Q: What does ML-G0W0 with spin-orbit coupling give for K2HgSnBr2Cl4 (space group P1)?
A: The estimated VBM–CBM gap is 3.5 eV.

Task: estimate the ML-HSE06 result for Li2Cu(La5O5)2·6H2O (space group P-1).
Answer: estimated VBM–CBM gap 3.4 eV

Q: What does ML-HSE06 give for Ti18Te35S (space group P3m1)?
A: The estimated VBM–CBM gap is 0.0 eV.

Task: estimate the ML-HSE06 result for Rb8O7Cl8 (space group P2_1/m).
Answer: estimated VBM–CBM gap 2.9 eV

Task: estimate the ML-HSE06 result for CaGa2Te4 (space group I-4).
Answer: estimated VBM–CBM gap 2.2 eV

Task: estimate the ML-HSE06 result for ZnY4Te3 (space group F-43m).
Answer: estimated VBM–CBM gap 0.0 eV

Task: estimate the ML-HSE06 result for SnHg6As4Br6 (space group P-1).
Answer: estimated VBM–CBM gap 1.8 eV

Task: estimate the ML-HSE06 result for SrNdGaGeTe3O3 (space group P-1) (remark: 4f levels left out).
Answer: estimated VBM–CBM gap 1.6 eV

Q: What does ML-HSE06 give for Al3Be6Sr2BaN9 (space group Aea2)?
A: The estimated VBM–CBM gap is 3.5 eV.

Task: estimate the ML-HSE06 result for SnInAsO6 (space group P-31c).
Answer: estimated VBM–CBM gap 3.2 eV

Task: estimate the ML-HSE06 result for Rb4SeS (space group P4/mmm).
Answer: estimated VBM–CBM gap 2.8 eV

Q: What does ML-HSE06 give for Cd3Hg2I8 (space group P2/m)?
A: The estimated VBM–CBM gap is 2.6 eV.

Task: estimate the ML-HSE06 result for Ni6MgHf3Se3O22 (space group P4/nmm).
Answer: estimated VBM–CBM gap 3.2 eV

Task: estimate the ML-DD-r2SCANH with spin-orbit coupling result for Rh10Sn2Cu3K5Se20 (space group P6_3mc).
Answer: estimated VBM–CBM gap 1.0 eV

Task: estimate the ML-HSE06 result for SrSeO4 (space group I4_1/amd).
Answer: estimated VBM–CBM gap 5.9 eV

Task: estimate the ML-DD-RSH-CAM with spin-orbit coupling result for In2CaO4 (space group Imma).
Answer: estimated VBM–CBM gap 4.2 eV